Learned estimates of DFT results for known or invented materials (not simulated directly)

| crystal | symmetry | theory | hole effective mass mh* [m_e] |
|---|---|---|---|
| Dy₂PdGeO₆ | P2₁/c, #14 | ML-r²SCAN | 4 |